Approximate values from a learned model for possibly hypothetical materials (not first-principles results):

When Zn2NiAu (P4/mmm) is calculated with ML-r²SCAN, the ħω_p,min is 6.79 eV. We ran ML-r²SCAN+rVV10 on NbV2Bi2Te8 (C2/m) and found that its ħω_p,min is 0.74 eV. We ran ML-r²SCAN on BaMg3Hg2 (C2/m) and found that its ħω_p,min is 2.63 eV. We ran ML-r²SCAN on the Ca-Pd-In compound Ca2PdIn (P4/mmm) and found that its ħω_p,min is 5.31 eV.